compound	functional	remark	n-type Schottky barrier height [eV]
Ti$_3$C$_2$Cl$_2$/single-layer WSSe (S side down)	ML-r²SCAN+rVV10 with HSE06 band edges	this method failed a lab check	0.62
Cu (100)/single-layer antimonene	ML-r²SCAN+rVV10 with HSE06 band edges	this method failed a lab check	0.74
Pb (111)/single-layer BiOBr	ML-r²SCAN+rVV10 with HSE06 band edges	this method failed a lab check	-0.43
As (01$\bar{1}$2)/single-layer ZrS$_2$	ML-r²SCAN+rVV10 with HSE06 band edges	this method failed a lab check	0.27
monolayer MoTe2 on Ni(100)	ML-r²SCAN+rVV10 with HSE06 band edges	this method failed a lab check	0.71
monolayer GaS on Al(100)	ML-r²SCAN+rVV10 with HSE06 band edges	this method failed a lab check	0.84
Y (0001)/single-layer GeSe	ML-r²SCAN+rVV10 with HSE06 band edges	this method failed a lab check	1.00
TaC (100)/single-layer MoSSe (Se side down)	ML-r²SCAN+rVV10 with HSE06 band edges	this method failed a lab check	0.38
ZrSiSe/single-layer MoTe$_2$	ML-r²SCAN+rVV10 with HSE06 band edges	this method failed a lab check	1.16
Pb (100)/single-layer PbI$_2$	ML-r²SCAN+rVV10 with HSE06 band edges	this method failed a lab check	-0.24
monolayer BiOBr on Ga(010)	ML-r²SCAN+rVV10 with HSE06 band edges	this method failed a lab check	-0.29
W (100)/single-layer WSe$_2$	ML-r²SCAN+rVV10 with HSE06 band edges	this method failed a lab check	0.70
monolayer MoSe2 on V(110)	ML-r²SCAN+rVV10 with HSE06 band edges	this method failed a lab check	0.84
monolayer WSi2N4 on Ti3C2Cl2	ML-r²SCAN+rVV10 with HSE06 band edges	this method failed a lab check	1.90
monolayer MoTe2 on Pt(111)	ML-r²SCAN+rVV10 with HSE06 band edges	this method failed a lab check	0.85
monolayer BiOBr on Au(110)	ML-r²SCAN+rVV10 with HSE06 band edges	this method failed a lab check	-0.28
Hf (0001)/single-layer MoSi$_2$N$_4$	ML-r²SCAN+rVV10 with HSE06 band edges	this method failed a lab check	0.14
Bi (0001)/single-layer GaTe	ML-r²SCAN+rVV10 with HSE06 band edges	this method failed a lab check	0.44
Ni (111)/single-layer h-BN	ML-r²SCAN+rVV10 with HSE06 band edges	this method failed a lab check	2.07
Mg (0001)/single-layer HfS$_2$	ML-r²SCAN+rVV10 with HSE06 band edges	this method failed a lab check	0.26
Cu$_3$Au (111)/single-layer WSSe (Se side down)	ML-r²SCAN+rVV10 with HSE06 band edges	this method failed a lab check	0.91
NiSi$_2$ (111)/single-layer arsenene	ML-r²SCAN+rVV10 with HSE06 band edges	this method failed a lab check	0.75
monolayer α-In2Se3 (octahedral In down) on 1T-TaSe2	ML-r²SCAN+rVV10 with HSE06 band edges	this method failed a lab check	-0.13
HfSiS/single-layer SnSe$_2$	ML-r²SCAN+rVV10 with HSE06 band edges	this method failed a lab check	0.20